Machine-learning estimates, not calculations

When trigonal AlPO4(0001) deposited on hexagonal AgCoO2(0001) is calculated with surrogate r²SCAN+rVV10, the work of separation W_sep is 1.23 J m⁻². We ran surrogate r²SCAN+rVV10 on hexagonal Mo2GaC(0001) deposited on bcc Nb(110) and found that its work of separation W_sep is 5.52 J m⁻².